Machine-learning estimates, not calculations

With ML-r2SCAN+rVV10, we obtain for Pbca HfO2(010) on Ibam SiSe2(110) a work of separation W_sep of 0.45 J/m^2.